Source of all values: a machine-learned model estimating the named method's output, not calculations or measurements. Some random noise has been added.

For Ni on Si's site next to interstitial Cu in zinc-blende SiGe (F-43m, an ordered alloy), the ML-estimated hybrid DFT (HSE06) binding energy of the complex (positive means attraction) for neutral pair from neutral constituents is 1.7 eV.
At the ML-estimated hybrid DFT (HSE06) level, the pair binding energy for neutral defects (energy cost of separating the pair) for the Zn_Ge–Fe_i center in zinc blende SiGe (No. 216, ordered mixed crystal) is 1.5 eV.
ML-estimated hybrid DFT (HSE06) predicts the incremental binding energy (separate cluster and interstitial minus the combined complex, all neutral) for the Be4V cluster in Si-I after capturing the carbon interstitial to be 2.2 eV.
For diamond-cubic Ge (Fd-3m) containing a single copper interstitial attached to a vacancy whose nearest neighbours include one N, the trapping energy (energy released when the neutral cluster binds one more neutral interstitial) at the ML-estimated hybrid DFT (HSE06) level of theory is 3.4 eV.
In ML-estimated hybrid DFT (HSE06), the association energy (neutral pair from neutral constituents, positive means attraction) associated with the (Hf(i)–Cd(Ge)) defect complex in zinc blende SiGe (ordered alloy structure) is 2.2 eV.
The table lists the ML-estimated hybrid DFT (HSE06) binding energy (positive if they attract) (between neutral defects) for a defect pair of tantalum at the germanium position and boron at the germanium position (TaGe–BGe) in zinc blende Si$_{0.5}$Ge$_{0.5}$ (F$\bar{4}$3m, #216, modeled as an ordered alloy) as 1.0 eV.
Turning to the Co_i defect attached to a single C4V defect in diamond cubic Si (Fd-3m), the ML-estimated hybrid DFT (HSE06) interstitial trapping energy (energy before capture minus energy after, neutral charge states throughout) amounts to 1.4 eV.
This section concerns a complex of Ba on a lattice site and Cu on a lattice site (Ba_Ge–Cu_Ge) in diamond-cubic Ge, whose binding energy (positive if they attract) (between neutral defects) in ML-estimated hybrid DFT (HSE06) is 1.9 eV.
Within ML-estimated hybrid DFT (HSE06), the binding energy (positive if they attract) (between neutral defects) for a Mn(Ge)-Cu(Ge) pair in zinc-blende GeSi (alloy with ordered site occupancy) comes to 0.4 eV.
ML-estimated hybrid DFT (HSE06) | a substitutional Be atom complexed with a substitutional Co atom in diamond cubic elemental silicon | association energy for neutral pair from neutral constituents (positive means attraction) | about 0.5 eV
The short answer is that the ML-estimated hybrid DFT (HSE06) total binding energy (fully separated minus clustered, neutral charge states throughout) for a dopant-vacancy complex of composition Be2TeV in diamond cubic Si (Fd-3m) is 6.1 eV.
